ML estimates for real and hypothetical materials (not calculations)

Y2TcAl3 (space group P63/mmc) was studied in ML-DFT-r2SCAN, where its modulus of elasticity in tension equals 164 GPa.
Within ML-r²SCAN+rVV10, K₂HfBr₅I (space group I4mm) is found to have an effective mass of holes in the c direction of 0.90 m0.